Estimates, from a fitted model

Columns: ML-estimated formation enthalpy [eV atom⁻¹]; ML-estimated atomic volume Ω [Å^3]; ML-estimated Debye temperature [kelvins]; ML-estimated highest phonon frequency [cm⁻¹]; ML-estimated incompressibility [GPa]
Ir0.6Sn0.4O2: -1.24 11.20 460 773 250
LaB4Cu: -0.47 11.38 650 865 160
NdIO: -2.98 25.3 200 451 39
Rb0.782K0.138Co2.07S4: -0.67 20.7 260 443 38
Cr2O5 (dichromium pentoxide): -1.71 14.14 290 1031 26
As1.71Pt0.29: -0.23 20.3 300 267 100
LiBrO4: -0.41 12.71 300 932 24
monoclinic La4Cu3MoS12 (Pm, #6): -1.51 21.5 270 418 63
GeBi (P63/mmc): 0.00 26.8 160 171 49
RhGa13: -0.18 17.59 290 241 74
RbCuS2: -0.71 25.9 200 410 22
Cu3VSe3: -0.43 18.81 230 311 55
Rb4Tl2Se3S2: -0.91 34.9 140 287 17
GeSb (germanium antimonide): -0.02 26.3 220 214 41
CeGe2O6: -2.52 12.37 470 826 140
PrYS3: -2.38 23.3 300 337 78
Gd7Sn6BrO22: -2.90 13.40 440 719 170
CsTiF7: -3.07 17.14 190 685 13
Cu0.95Ag0.05InTe2: -0.33 29.7 190 180 42
ScI3 (R-3): -1.40 38.2 140 246 14
CeMo2: 0.00 20.2 210 277 130
YGaPt2: -1.00 18.37 240 207 140
Al2Zn2Ge2I4O19: -1.39 13.56 340 897 55
Ba5Fe9: 0.18 24.4 170 267 34